Estimates from a network trained on simulations for possibly hypothetical materials.

ML-DD-RSH-CAM run on Mn3ZnO6 (Cmmm), point defect V_O (remark: further charges may be stable) finished: acceptor level (-1/0) below Ec = 0.80 eV
ML-r²SCAN with HSE06 band edges run on GaInAg2O4 (I-4), point defect Ag_In (remark: further charges may be stable) finished: acceptor level (-1/0) below Ec = 0.26 eV
ML-HSE06 run on InTe (R-3m), Cr on Te's site (remark: further charges may be stable) finished: acceptor level (-1/0) below Ec = 0.75 eV
ML-HSE06 run on BaO (P63/mmc), As on O's site (remark: further charges may be stable) finished: acceptor level (-1/0) below Ec = 1.57 eV
ML-HSE06 run on rubidium lithium molybdate (Cc), point defect Cl_O (remark: further charges may be stable) finished: acceptor level (-1/0) below Ec = 0.66 eV
ML-r²SCAN+rVV10 with HSE06 band edges run on Zn3Be2P10O20 (Fmm2), point defect P_i (remark: further charges may be stable) finished: acceptor level (-1/0) below Ec = 1.93 eV
ML-r²SCAN with HSE06 band edges run on Cu2HgSiSe3S (Cm), In on Si's site (remark: further charges may be stable) finished: acceptor level (-1/0) below Ec = 1.03 eV
ML-r²SCAN with HSE06 band edges run on monoclinic calcium gallate, point defect Li_Ca (remark: further charges may be stable) finished: acceptor level (-1/0) below Ec = 3.63 eV
ML-r²SCAN with HSE06 band edges run on BeTiN2 (Pna21), N on Ti's site (remark: further charges may be stable) finished: acceptor level (-1/0) below Ec = 1.61 eV
ML-r²SCAN with HSE06 band edges run on KMo2P4O14 (P-1), point defect V_K (remark: further charges may be stable) finished: acceptor level (-1/0) below Ec = 2.28 eV
ML-HSE06 run on aluminium niobate (C2/c), point defect Nb_Al (remark: further charges may be stable) finished: acceptor level (-1/0) below Ec = 0.57 eV
ML-r²SCAN with HSE06 band edges run on Ti2Ga2O7 (C2/m), point defect Cr_Ti (remark: further charges may be stable) finished: acceptor level (-1/0) below Ec = 1.75 eV